Q: What does ML-HSE06 + SOC give for the interface of GaSb with GaPSb (12.5% Sb) grown on GaAs(001) (remark: this method failed a lab check)?
A: The electron barrier from the first layer into the second is -0.01 eV.

Task: estimate the ML-r2SCAN+rVV10 result for glassy Al28.6Si6.5Ti3O61.9 (remark: a learned potential made the glass).
Answer: density 3.10 g/cm³

Task: estimate the ML-r2SCAN+rVV10 result for tetragonal Al2BiTe4 (P4/nnc).
Answer: predicted band gap 1.82 eV

Task: estimate the ML-HSE06 result for Fe incorporated on the Nb sublattice (Fe(Nb)) in cubic NbAu3Te4 (P-43m) (remark: further charges may be stable).
Answer: transition level above valence band (0/-1) 0.16 eV

Q: What does ML-RPBE give for hexagonal ZnMg8N6(0001) (P63/mcm)?
A: The adsorption energy of H by RPBE is -0.52 eV.

Q: What does ML-r2SCAN give for LaY3Al2Ge3 (P-43m)?
A: The resistivity at 300 K is 67 μΩ cm.

Task: estimate the ML-r2SCAN result for monoclinic Mo3Nd2S12 (C2/c).
Answer: hole mass 4.1 m_e

Q: What does ML-r2SCAN+rVV10 give for bilayer Pd5AlI2 (remark: this method failed a lab check)?
A: The work of separation is 0.385 J/m².